| Crystal | Symmetry | Method | Result |
|---|---|---|---|
| thorium copper gallium nitride Th4Cu2Ga2N | No. 139 | ML-DFT-r2SCAN | estimated band gap 0.00 eV |
| Sr2Ga3Sb5Pd18Au7 | No. 63 | ML-DFT-r2SCAN | plasma frequency 3.08 eV |